Pt4AgAu (C2/m); ML-r2SCAN meta-GGA; bulk modulus: 212 GPa